Machine-learning estimates, not calculations

GeO$_2$(0001) (quartz structure) covered by In(101); ML-estimated r²SCAN+rVV10 (remark: this method failed a lab check: a work of adhesion's change between two substrates); work of separation 0.4 J/m²
TaN(10$\bar{1}$1) [P$\bar{6}$m2]/TaB$_2$(0001); ML-estimated r²SCAN+rVV10; work of separation 4.9 J/m²
Mo(111)/YIr$_2$(100); ML-estimated r²SCAN+rVV10; work of separation 4.4 J/m²
CaMoO$_4$(001) (scheelite structure) covered by Al(111); ML-estimated r²SCAN+rVV10 (remark: this method failed a lab check: a work of adhesion's change between two substrates); work of separation 0.8 J/m²
P42/mnm ZnF2(110) on Pnnm RuSb2(110); ML-estimated r²SCAN+rVV10; work of separation 0.5 J/m²
ZrC(100)/SrPd$_5$(10$\bar{1}$0); ML-estimated r²SCAN+rVV10; work of separation 3.1 J/m²
PrCd(111)/Si(100); ML-estimated r²SCAN+rVV10 (remark: this method failed a lab check: work of separation); work of separation 2.7 J/m²
Al-terminated AlB$_2$(0001) (aluminium diboride structure) covered by CuPd(110); ML-estimated r²SCAN+rVV10 (remark: this method has passed no lab check, and failed one on pairs that react); work of separation 4.1 J/m²
Pm-3m AuZn(110) on Pna21 MgGeN2(010); ML-estimated r²SCAN+rVV10 (remark: this method failed a lab check: work of separation); work of separation 1.8 J/m²
Sc-terminated ScB$_2$(0001) (aluminium diboride structure) covered by Cd(0001); ML-estimated r²SCAN+rVV10 (remark: this method has passed no lab check, and failed one on pairs that react); work of separation 2.2 J/m²
P63/mmc Ru(10-11) on R-3c Ni3C(11-23); ML-estimated r²SCAN+rVV10; work of separation 5.5 J/m²
LiTl(100)/Si(100); ML-estimated r²SCAN+rVV10 (remark: this method failed a lab check: work of separation); work of separation 1.5 J/m²
fcc Co(110)/Ag$_3$PS$_4$(100); ML-estimated r²SCAN+rVV10 (remark: this method failed a lab check: work of separation); work of separation 1.9 J/m²
IrO$_2$(110)/KAlF$_4$(001); ML-estimated r²SCAN+rVV10 (remark: this method failed a lab check: work of separation); work of separation 0.2 J/m²
Sc$_3$InN(100)/AgI(100); ML-estimated r²SCAN+rVV10 (remark: this method failed a lab check: work of separation); work of separation 1.8 J/m²
I41md TaP(001) on P63/mmc Tm(10-10); ML-estimated r²SCAN+rVV10; work of separation 3.7 J/m²
Pr(0001)/IrO$_2$(101); ML-estimated r²SCAN+rVV10; work of separation 4.7 J/m²
WSe$_2$(0001)/Sm$_2$O$_2$S(0001); ML-estimated r²SCAN+rVV10; work of separation 0.4 J/m²
TiSe(10$\bar{1}$0)/ZnWO$_4$(111); ML-estimated r²SCAN+rVV10 (remark: this method failed a lab check: work of separation); work of separation 0.8 J/m²
P213 RuSi(110) on Pnma GdScO3(001); ML-estimated r²SCAN+rVV10; work of separation 2 J/m²
NbSb$_2$(001)/Tm(0001); ML-estimated r²SCAN+rVV10; work of separation 3.3 J/m²
CuMnAs(100)/Ca$_2$AsI(0001); ML-estimated r²SCAN+rVV10 (remark: this method failed a lab check: work of separation); work of separation 0.5 J/m²
Sb(0001)/tetragonal ZrO$_2$(001); ML-estimated r²SCAN+rVV10 (remark: this method failed a lab check: work of separation); work of separation 0.4 J/m²
Pm-3n Nb3Au(100) on Pm-3m TmIn3(100); ML-estimated r²SCAN+rVV10; work of separation 2.9 J/m²
MgSiN$_2$(100) (β-NaFeO2 structure) covered by Tl(0001); ML-estimated r²SCAN+rVV10 (remark: this method failed its lab check); work of separation 0.9 J/m²
ZnGa$_2$O$_4$(100)/NiO(100); ML-estimated r²SCAN+rVV10; work of separation 1.4 J/m²
NbAs(001)/ZrC(100); ML-estimated r²SCAN+rVV10; work of separation 5.2 J/m²
Hf$_3$Al$_3$C$_5$(0001)/YbHg(111); ML-estimated r²SCAN+rVV10; work of separation 2.3 J/m²
TaNi$_3$(100)/SrAgP(0001); ML-estimated r²SCAN+rVV10 (remark: this method failed a lab check: work of separation); work of separation 2.3 J/m²
P-3m1 Tm2O2S(0001) on P63/mmc LiO(10-12); ML-estimated r²SCAN+rVV10; work of separation 1.3 J/m²
Fdd2 Sr3P4(010) on Pnma GeSe(100); ML-estimated r²SCAN+rVV10; work of separation 0.6 J/m²
Pm-3m HfIr3(100) on Pm-3m TbMg(110); ML-estimated r²SCAN+rVV10; work of separation 4.3 J/m²